Estimates from a network trained on simulations for possibly hypothetical materials (not calculations):

crystal  method  remark  static dielectric constant ε0
melt-quenched amorphous Hf$_{0.91}$Si$_{0.09}$O$_{1.556}$N$_{0.296}$  ML-r²SCAN  a learned potential made the glass  19.4
melt-quenched amorphous (WO3)0.726(Ta2O5)0.274  ML-r²SCAN  a learned potential made the glass  14.4
amorphous Si88Al6P6 oxide  ML-r²SCAN  a learned potential made the glass  3.91
melt-quenched amorphous (HfO2)0.73(TiO2)0.23(WO3)0.04  ML-r²SCAN  a learned potential made the glass  20.6